Calculated results with some random noise added

Q: What does approximate HSE06 hybrid DFT give for a P atom occupying a N lattice site complexed with a N interstitial in Ga1 N1?
A: The binding energy (positive if they attract) (P_N(0) + N_i(0) → P_N–N_i(0)) is 0.53 eV.

Q: What does approximate HSE06 hybrid DFT give for an Al atom occupying a Si lattice site complexed with a Be atom occupying a Si lattice site in 4H-SiC?
A: The binding energy (positive if they attract) (Al_Si(-1) + Be_Si(0) → Al_Si–Be_Si(-1)) is 0.03 eV.

Q: What does approximate HSE06 hybrid DFT give for Mg on Hf's site next to Sc on Hf's site in HfO2 [Pca21] (remark: the host may rearrange around Mg_Hf–Sc_Hf(+1); the host may rearrange around Mg_Hf(+1); the host may rearrange around Sc_Hf(+1))?
A: The binding energy (positive if they attract) (Fermi level at the host's own trapped hole's level) is 0.29 eV.